Estimated by a model fitted to DFT

formula & theory & remark & result \\
\hline
film of Mo$_3$Si (100) [Pm-3n] on TaNi$_2$ (001) [I4/mmm] & ML-predicted r2SCAN+rVV10 & - & separation work 4.92 J/m² \\
film of TaSb$_2$ (10-1) [C2/m] on ZrB$_2$ (0001) [P6/mmm] & ML-predicted r2SCAN+rVV10 & - & separation work 2.72 J/m² \\
Pnma BaCeO3(010) on Fm-3m K2O(110) & ML-predicted r2SCAN+rVV10 & - & separation work 1.27 J/m² \\
Im-3 IrP3(110) on Fm-3m NaCl(110) & ML-predicted r2SCAN+rVV10 & - & separation work 0.85 J/m² \\
film of CuAu$_3$ (110) [Pm-3m] on Tb$_2$O$_2$Te (103) [I4/mmm] & ML-predicted r2SCAN+rVV10 & this method failed a lab check: work of separation & separation work 1.43 J/m² \\
film of Nb$_5$Se$_4$ (110) [I4/m] on SrMoO$_4$ (101) [I4$_1$/a] & ML-predicted r2SCAN+rVV10 & this method failed a lab check: work of separation & separation work 0.66 J/m² \\
film of TiC (100) [Fm-3m] on Ag$_2$O (100) [Pn-3m] & ML-predicted r2SCAN+rVV10 & this method failed a lab check: work of separation & separation work 2.16 J/m² \\
film of PrH$_2$ (110) [Fm-3m] on Zr$_2$InN (0001) [P6$_3$/mmc] & ML-predicted r2SCAN+rVV10 & - & separation work 1.99 J/m² \\
film of ZrS$_2$ (0001) [P-3m1] on Rb$_2$ZnCl$_4$ (001) [Pnma] & ML-predicted r2SCAN+rVV10 & - & separation work 0.21 J/m² \\
film of Ni$_3$Se$_2$ (11-20) [R32] on Th (110) [Fm-3m] & ML-predicted r2SCAN+rVV10 & - & separation work 4.22 J/m² \\
film of Be (0001) [P6$_3$/mmc] on Ir (111) [Fm-3m] & ML-predicted r2SCAN+rVV10 & - & separation work 5.22 J/m² \\
film of FePt (001) [P4/mmm] on BaAg$_2$ (011) [Imma] & ML-predicted r2SCAN+rVV10 & - & separation work 2.12 J/m² \\
La (001) on a Si-terminated Mo$_3$Si (110) (A15 type) substrate & ML-predicted r2SCAN+rVV10 & this method has passed no lab check, and failed one on pairs that react & ideal work of separation (W$_{sep}$) 2.76 J/m² \\
film of LaCuO$_3$ (11-20) [R-3c] on Ga$_2$O$_3$ (01-12) [R-3c] & ML-predicted r2SCAN+rVV10 & this method failed a lab check: work of separation & separation work 1.2 J/m² \\
film of InBi (001) [P4/nmm] on InBO$_3$ (10-14) [R-3c] & ML-predicted r2SCAN+rVV10 & this method failed a lab check: work of separation & separation work 0.42 J/m² \\
film of LaNi$_2$ (110) [Fd-3m] on Ba$_2$ZrS$_4$ (001) [I4/mmm] & ML-predicted r2SCAN+rVV10 & this method failed a lab check: work of separation & separation work 1.21 J/m² \\